Estimates, from a fitted model

For each compound: ML-estimated band-gap energy [electron volts]; ML-estimated characteristic Debye temperature [kelvins]
Ba2MgP2 1.37 239
SrEuKTe3 1.67 152
K10Zn4Ge4Se17 2.39 191
Rb2AgICl2 3.54 141
Sn0.24Ca0.76S 2.32 352
InLiSeTe 2.16 194
MgZnCO3F2 6.64 490
CsPbBr1.16Cl1.84 2.71 136
Rb2TeI4.77Cl1.23 1.53 117
V1.8Ti0.2S3 0.12 423
K6Dy21S34Cl 2.40 259
LiV2I3O13 2.38 309
VNa2Cl3O11 3.25 290
Li0.23Na0.77AsSe2 1.70 190
In0.3Ga0.7Sb 0.49 244
CsYMg0.24Hg0.76Se3 2.43 168